# Neural-network predictions for real and hypothetical materials (not first-principles results)

Within ML-r2SCAN+rVV10, the NbRh3(100)/TiRu(111) interface (remark: this method failed a lab check) is found to have an ideal work of separation (W_sep) of 5.12 J m⁻².

Within ML-r2SCAN+rVV10, the MnSe(100)/Ti2GaN(0001) interface (remark: this method failed a lab check) is found to have an ideal work of separation (W_sep) of 2.79 J m⁻².

Within ML-r2SCAN+rVV10, the ZnAl2Te4(100)/MgGeAs2(001) interface (remark: this method failed a lab check) is found to have an ideal work of separation (W_sep) of 0.89 J m⁻².

Within ML-r2SCAN+rVV10, the PtIn2(111)/trigonal Si3N4(10-10) interface (remark: this method failed a lab check) is found to have an ideal work of separation (W_sep) of 1.73 J m⁻².

Cmc21 Ag2GeS3(100) on P42/n Ag4SiO4(110) was studied in ML-r2SCAN+rVV10 (remark: this method failed a lab check), where its ideal work of separation (W_sep) equals 0.77 J m⁻².

Within ML-r2SCAN+rVV10, the TiSi2(001) [Fddd]/CaWO4(001) interface (remark: this method failed a lab check) is found to have an ideal work of separation (W_sep) of 1.11 J m⁻².

the La4O4Se3(100)/PtSe2(0001) interface was studied in ML-r2SCAN+rVV10 (remark: this method failed a lab check), where its ideal work of separation (W_sep) equals 0.44 J m⁻².

the LiI(100)/Cu3VSe4(100) interface was studied in ML-r2SCAN+rVV10 (remark: this method failed a lab check), where its ideal work of separation (W_sep) equals 0.60 J m⁻².